Output of a DFT surrogate.

LaOs on amorphous Al2O3 / ML-r2SCAN meta-GGA (remark: a learned potential made the glass) / unrelaxed work of separation 2.27 J/m²